# Properties predicted by machine learning (not simulated directly)

| formula | method | remark | Schottky barrier height for electrons [eV] |
|---|---|---|---|
| film of LaS on 6H-SiC (000-1) | ML-r2SCAN with HSE06 band edges | this method failed a lab check | 2.55 |
| film of TiB2 on β-Ga2O3 (001) | ML-r2SCAN with HSE06 band edges | this method failed a lab check | 0.13 |
| film of NbPtSi on Si (100), with Al segregated at the interface | ML-r2SCAN with HSE06 band edges | this method failed a lab check | 0.59 |
| film of Zr3Au on 6H-SiC (000-1) | ML-r2SCAN with HSE06 band edges | this method failed a lab check | 0.91 |
| Ti2Pd3 on Ga2AsSb(110) | ML-r2SCAN with HSE06 band edges | this method failed a lab check | 0.09 |
| film of ZrNi3 on ZnSe (001) | ML-r2SCAN with HSE06 band edges | this method failed a lab check | 0.95 |
| film of NiSi on 4H-SiC (0001) | ML-r2SCAN with HSE06 band edges | this method failed a lab check | 1.47 |
| film of YIr2 on Ge (111) | ML-r2SCAN with HSE06 band edges | this method failed a lab check | 0.47 |